Machine-learning estimates, not calculations

Y2O3 (Ia-3), Sr migration by the interstitial mechanism, bixbyite, charge +2; ML-estimated HSE06; migration barrier: 1.73 eV
zincite (zinc monoxide), Sc_Zn-Ag_Zn associate; estimated HSE06; pairing energy (isolated defects minus complex) for neutral defects: 1.97 eV